| Crystal | Space group | Case | Method | Remark | Result |
|---|---|---|---|---|---|
| Si5H5CoN5O3 | P-1 | (010) surface, from the bulk band edges | ML-r²SCAN+rVV10 | - | IP 4.82 eV |
| C26H30N2NiO4P2S4 | P-1 | - | ML-r²SCAN+rVV10 | - | bulk modulus 12.5 GPa |
| Ba6V3SbO16 | Pm-3m | - | ML-r²SCAN | - | static relative permittivity 36.3 |
| BaSc5Au2 | Immm | (121) surface | ML-r²SCAN | - | work function Φ 3.03 eV |
| MgZrAgSO7 | Pbca | - | ML-r²SCAN and r²SCAN+rVV10 | - | static relative permittivity 12.6 |
| La0.5Y0.5Al0.25Sc0.75O3/PbSnxTi1−xO3 (x = 0.25) interface on a (001) LaScO3 substrate | - | - | an ML model of a dielectric-dependent hybrid+SOC | this method failed a lab check | E_c(PbSn0.25Ti0.75O3) - E_c(La0.5Y0.5Al0.25Sc0.75O3) -2.79 eV |
| Zr2Cu/AlGaSb2(110) | - | - | ML-r²SCAN with HSE06 band edges | this method failed a lab check | n-type Schottky barrier 0.33 eV |
| NaNdF4 | P3 | - | ML-r²SCAN | - | bulk modulus 86 GPa |
| C5H8AgBrN2 | C2/m | - | ML-r²SCAN+rVV10 | - | CBM effective mass 2.22 m₀ |
| SrYAu2Ga4 | Amm2 | - | ML-r²SCAN | - | formation energy from the elements -0.66 eV per atom |
| Tl(0001)/molybdenum disilicide-type WSi2(001) | - | - | ML-r²SCAN+rVV10 | this method failed a lab check | work of separation 1.42 J m-2 |
| stack of two RuS2 monolayers | - | - | ML-r²SCAN+rVV10 | this method failed a lab check | work of separation 0.445 J m-2 |
| Y5Cr5Bi2Ru2O28 | P-6m2 | - | ML-HSE | - | predicted energy band gap 1.22 eV |
| Lu2Se3 | Fdd2 | V(Lu) center | ML-HSE | further charges may be stable | (+/0) donor level above the valence band 0.35 eV |
| CaAuGa2Al | Imm2 | - | ML-r²SCAN | - | modulus of rigidity 36.3 GPa |
| CuMnTe4O10 | P6_3/m | - | ML-r²SCAN | without LO-TO splitting | highest-frequency Γ mode without LO–TO splitting 790 cm⁻¹ |
| Sc2TeCoO6 | R3 | - | ML-HSE | - | high-frequency dielectric constant ε_∞ 4.45 |
| SrTa8PbO20 | P-1 | - | ML-r²SCAN+U | - | modulus of rigidity 72 GPa |
| W(110)/delafossite-type PdCoO2(01−12) | - | - | ML-r²SCAN+rVV10 | this method failed a lab check | work of separation 3.54 J m-2 |
| R3m MoS2(0001) on I4/mmm Rb2HgO2(110) | - | - | ML-r²SCAN+rVV10 | this method failed a lab check | work of separation 0.30 J m-2 |
| W2MoSe6 | P-6m2 | Ti(Mo) center, at the defect's most favorable μ limit | ML-r²SCAN+rVV10 with HSE06 band edges | further charges may be stable | defect formation energy E^f for a mid-gap Fermi level 0.41 eV |
| ZnBSeO | I2_12_12_1 | - | ML-HSE | - | predicted energy band gap 1.79 eV |
| CuAu8Ga2 | C2/m | - | ML-r²SCAN | - | ω_p 6.19 eV |
| crystalline Al3W on amorphous Al2O3 | - | - | ML-r²SCAN | a learned potential made the glass; this method failed a lab check | effective work function 3.78 eV |
| ScNi5 | Cmmm | - | ML-r²SCAN | - | formation energy from the elements -0.24 eV per atom |
| Na(110)/rock salt-type KCl(001) | - | - | ML-r²SCAN+rVV10 | this method failed a lab check | work of separation 0.19 J m-2 |
| CuIr4O7 | P312 | - | ML-HSE06 with spin-orbit coupling | - | predicted energy band gap 0.16 eV |
| BaZn2(PO4)2 | P21/c | K on Ba's site | ML-HSE | further charges may be stable | (0/−) acceptor level above the valence band 0.63 eV |
| Na8MnVAgF15 | P-1 | - | ML-HSE | - | predicted energy band gap 2.63 eV |
| Rb4ZnAs2 | R-3m | Rb(Zn) center | ML-DD-RSH-CAM | further charges may be stable | (0/−) acceptor level above the valence band 1.96 eV |
| Rb3Li4Sc3AsF21 | P-1 | - | ML-r²SCANh | - | static relative permittivity 7.2 |
| GeS | Pnma | Sb(Ge) center, at the defect's most favorable μ limit | ML-r²SCAN+rVV10 with HSE06 band edges | further charges may be stable | defect formation energy E^f for a mid-gap Fermi level 0.71 eV |